Properties predicted by machine learning for possibly hypothetical materials.

When Sr2MgIn2Te3As2P4 (P-1) is calculated with ML-r2SCAN, the bulk modulus K is 37.1 GPa.